Machine-learning estimates, not calculations

Compound & Symmetry & Case & Functional & Binding energy (positive if they attract) (Re_Mo(+1) + Sc_Mo(-1) → Re_Mo–Sc_Mo(0)) [eV] \\
\hline
2H-molybdenum disulfide & P6$_3$/mmc & Re$_{Mo}$-Sc$_{Mo}$ complex & ML-HSE06 hybrid DFT & 0.48 \\